These calculated values have been blurred a little, so none is exact

{"formula": "GeO2", "sg": "P3121", "case": "F migration by the interstitial mechanism, α-quartz, charge +1", "xc": "approximate r2SCAN", "hopping barrier for long-range diffusion (along [0 0 1]) [eV]": 0.62}
{"formula": "wurtzite GaN", "case": "complex of magnesium on the gallium site and zinc substituting for gallium", "xc": "approximate HSE06", "E(-1/-2) − E_VBM [eV]": 1.27}
{"formula": "monoclinic HfO2", "sg": "P21/c", "case": "Sr on Hf's site next to a vacancy of O", "xc": "approximate HSE06", "complex binding energy, Sr_Hf(-2) + v_O(+2) → Sr_Hf–v_O(0) [eV]": 2.01}
{"formula": "4H-SiC", "case": "B_Si-Mg_Si pair", "xc": "approximate HSE06", "remark": "B_Si–Mg_Si can rearrange into a lower defect", "energy released by the reaction B_Si(-1) + Mg_Si(-2) → B_Si–Mg_Si(-3) [eV]": -1.12}
{"formula": "Al2O3", "case": "interstitial Ca atom in charge state +2, corundum", "xc": "approximate r2SCAN", "kinetic barrier to long-range diffusion (in all three dimensions) [eV]": 3.2}
{"formula": "α-quartz SiO2", "case": "C-on-Si substitution and F on the O sublattice on neighbouring sites", "xc": "approximate HSE06", "remark": "the host may rearrange around F_O(0)", "energy lowering upon pairing, C_Si(0) + F_O(0) → C_Si–F_O(0) [eV]": 2.29}
{"formula": "diamond cubic Si", "case": "Ge on Si's site next to interstitial Fe", "xc": "approximate HSE06", "charge-neutral pair binding energy [eV]": -0.07}
{"formula": "β-Si3N4", "sg": "P63/m", "case": "complex of substitutional C on the Si sublattice and O substituting for N", "xc": "approximate HSE06", "remark": "the host may rearrange around O_N(-1)", "binding energy (positive if they attract) (C_Si(0) + O_N(-1) → C_Si–O_N(-1)) [eV]": 2.61}
{"formula": "beta-Ga2O3", "case": "In_Ga-Mg_Ga pair", "xc": "approximate HSE06", "0/-1 thermodynamic level (from VBM) [eV]": 0.45}
{"formula": "monoclinic ZrO2", "case": "single Ca atom replacing Zr with a single Mg atom replacing Zr as its nearest neighbour", "xc": "approximate HSE06", "remark": "the host may rearrange around Ca_Zr–Mg_Zr(-1); the host may rearrange around Ca_Zr–Mg_Zr(-2)", "(-1/-2) level measured from the valence band maximum [eV]": 1.25}
{"formula": "TiO2", "sg": "P42/mnm", "case": "vacancy-mediated scandium diffusion, rutile, on Ti's site, paired with a vacancy of Ti, charge -5", "xc": "approximate r2SCAN", "remark": "The guest and the vacancy have formal charges of one sign, so they may repel, and be kept together only by the definition", "diffusion barrier (in all three dimensions) [eV]": 1.74}
{"formula": "SnO2", "case": "mobile interstitial Ru with charge +3, rutile, unpaired electrons: 1", "xc": "approximate r2SCAN", "remark": "r2SCAN's barrier changed by -0.32 eV from the smaller supercell to the larger, so it may not be converged in the cell's size; If the spin changes on the way, to 3 unpaired electrons, the barrier in r2SCAN could be as low as 1.95 eV; If the spin changes on the way, to 3 unpaired electrons, the barrier in HSE06 could be as low as 2.03 eV", "migration barrier (along [1 -1 0]) [eV]": 2.47}
{"formula": "Hf0.5Zr0.5O2 in hafnia's polar orthorhombic form, with Hf and Zr in alternate (001) planes", "case": "H interstitial beside substitutional Mg on the Hf sublattice", "xc": "approximate HSE06", "binding energy (positive if they attract) (Fermi level at the conduction band's bottom) [eV]": -0.31}
{"formula": "wurtzite AlN", "sg": "P63mc", "case": "first-neighbour pair formed by Zr occupying one Al site and Ti on the Al sublattice", "xc": "approximate HSE06", "binding energy when E_F lies at the valence band's top [eV]": 0.1}
{"formula": "Y2O3", "case": "S_i carrying total charge +2, bixbyite", "xc": "approximate r2SCAN", "migration enthalpy (in all three dimensions) [eV]": 1.46}
{"formula": "zinc-blende SiGe", "sg": "F-43m", "case": "vacant Ge site beside Sb on the Si site, an ordered alloy", "xc": "approximate HSE06", "remark": "Sb_Si–v_Ge(0) can rearrange into a lower defect; Sb_Si–v_Ge can rearrange into a lower defect; v_Ge(-1) can rearrange into a lower defect", "pair binding energy at total charge 0 [eV]": 1.15}
{"formula": "bulk hexagonal BN", "case": "Al on B's site next to a vacancy of N", "xc": "approximate HSE06", "E(+1/0) − E_VBM [eV]": 2.83}
{"formula": "bromellite (BeO)", "case": "F in place of one O atom paired with a F atom occupying an O site", "xc": "approximate HSE06", "remark": "F_O–F_O(-4) may not be converged; the host may rearrange around F_O–F_O(-4); some electrons of F_O(-3) may be the host's own", "reaction energy gain for F_O(-3) + F_O(-1) → F_O–F_O(-4) [eV]": 1.91}
{"formula": "diamond-cubic Ge", "sg": "Fd-3m", "case": "Bi on Ge's site next to S on Ge's site", "xc": "approximate HSE06", "binding energy associated with Bi_Ge(+1) + S_Ge(0) → Bi_Ge–S_Ge(+1) [eV]": 1.3}
{"formula": "wurtzite ZnO", "sg": "P63mc", "case": "complex of gallium on the zinc site and lithium replacing a zinc atom", "xc": "approximate HSE06", "remark": "a level of Li_Zn(0) may be missing; Li_Zn probably holds its hole too weakly here", "binding energy in the neutral charge state [eV]": 2.88}
{"formula": "zinc-blende GaAs", "sg": "F-43m", "case": "complex of a B_Ga substitution and Be in place of one Ga atom", "xc": "approximate HSE06", "binding energy with pair and constituents neutral [eV]": 0.09}
{"formula": "hexagonal La2O3", "case": "H_i defect with N at a site normally held by O as its nearest neighbour", "xc": "approximate HSE06", "remark": "N_O–H_i(+5) may not be converged; the host may rearrange around N_O–H_i(+2)", "(+5/+2) level measured from the valence band maximum [eV]": 2.11}
{"formula": "InGaZnO4", "sg": "P2/m", "case": "Sn on the Ga sublattice and the Ga-on-Zn substitution on neighbouring sites, an ordered alloy", "xc": "approximate HSE06", "complex binding energy, Ga_Zn(+1) + Sn_Ga(+1) → Ga_Zn–Sn_Ga(+2) [eV]": -0.42}
{"formula": "GaSb", "case": "Si substituting Ga and migrating via a Ga vacancy [-2], zinc-blende", "xc": "approximate HSE06", "diffusion barrier (in all three dimensions) [eV]": 2.43}
{"formula": "zircon (ZrSiO4)", "case": "N on O's site next to a vacancy of O", "xc": "approximate HSE06", "defect-pair binding energy for N_O(+1) + v_O(+2) → N_O–v_O(+3) [eV]": 0}
{"formula": "AlAs", "sg": "F-43m", "case": "P_As with a neighbouring V_As, q = -1, zinc-blende", "xc": "approximate r2SCAN", "migration barrier (in all three dimensions) [eV]": 2.34}
{"formula": "In0.5Ga0.5As, with In and Ga in alternate (001) planes (the real alloy is mostly random)", "case": "1NN complex of C substituting for As with Zn substituting for Ga", "xc": "approximate HSE06", "E_B (neutral) [eV]": -0.43}
{"formula": "zinc-blende CdTe", "case": "missing Cd atom paired with a Cd vacancy", "xc": "approximate HSE06", "remark": "v_Cd–v_Cd can rearrange into a lower defect", "E(-2/-3) − E_VBM [eV]": 1.12}
{"formula": "orthorhombic Si2N2O", "case": "Al in place of one Si atom next to substitutional P on the Si sublattice", "xc": "approximate HSE06", "complex binding energy, Al_Si(0) + P_Si(+1) → Al_Si–P_Si(+1) [eV]": 0.21}
{"formula": "zinc-blende BAs", "case": "As on B's site next to Si on B's site", "xc": "approximate HSE06", "binding energy of the complex formed via As_B(+2) + Si_B(+1) → As_B–Si_B(+3) [eV]": -0.48}
{"formula": "SrTiO3", "case": "Br atom at an interstitial site with charge +1, tetragonal", "xc": "approximate HSE06", "remark": "The lowest form's or the saddle's largest moves, in the smaller cell and then in HSE06, add up to over 0.8 Å, so HSE06's value is less sure", "migration barrier (in all three dimensions) [eV]": 1.14}
{"formula": "zinc-blende GaP", "case": "complex of a Cd atom occupying a Ga site and Zn substituting for Ga", "xc": "approximate HSE06", "binding energy evaluated at the conduction band's bottom [eV]": -0.32}